Surrogate-model predictions

## monoclinic BiVO4(010) on a MgSc2S4(100) substrate
ML-estimated r²SCAN+rVV10 results
work of interfacial separation: 1 J/m²

## Cd(0001) on a CoSn(10-10) substrate
ML-estimated r²SCAN+rVV10 results
work of interfacial separation: 1.8 J/m²

## Pm-3m HoTl(111) on I4/mcm Zr2Ni(110)
ML-estimated r²SCAN+rVV10 results
work of interfacial separation: 3.1 J/m²

## Nb5Si3(100) on a SrO2(001) substrate
ML-estimated r²SCAN+rVV10 results
remark: this method failed a lab check: work of separation
work of interfacial separation: 5.6 J/m²

## CsPbCl3(110) on an AgInS2(110) substrate
ML-estimated r²SCAN+rVV10 results
work of interfacial separation: 0.4 J/m²

## BeTe(100) on a Rb2S(110) substrate
ML-estimated r²SCAN+rVV10 results
work of interfacial separation: 0.9 J/m²

## Pnma Fe3C(110) on P4/mmm CuAu(001)
ML-estimated r²SCAN+rVV10 results
work of interfacial separation: 3.4 J/m²

## Ta(110) on a Ho(0001) substrate
ML-estimated r²SCAN+rVV10 results
work of interfacial separation: 3.4 J/m²

## C2/m NbTe2(20-1) on Pm-3m YB6(111)
ML-estimated r²SCAN+rVV10 results
work of interfacial separation: 0.6 J/m²

## ThIr5(0001) on a Ru(0001) substrate
ML-estimated r²SCAN+rVV10 results
work of interfacial separation: 5.7 J/m²

## HgPo(100) on an AlGaN2(010) [wurtzite (10-10)] substrate
ML-estimated r²SCAN+rVV10 results
remark: this method failed a lab check: work of separation
work of interfacial separation: 1 J/m²

## Sc2C(0001) on a SrAu2O4(112) substrate
ML-estimated r²SCAN+rVV10 results
remark: this method failed a lab check: work of separation
work of interfacial separation: 6.4 J/m²

## Ba2ZrS4(101) on a CrSBr(001) substrate
ML-estimated r²SCAN+rVV10 results
work of interfacial separation: 0.3 J/m²

## hexagonal La(0001) on a LaPt2(111) substrate
ML-estimated r²SCAN+rVV10 results
work of interfacial separation: 2.6 J/m²

## Ni3Se2(10-11) on a ScSb(100) substrate
ML-estimated r²SCAN+rVV10 results
work of interfacial separation: 1.4 J/m²

## SrSnO3(001) on a NaI(110) substrate
ML-estimated r²SCAN+rVV10 results
work of interfacial separation: 0.6 J/m²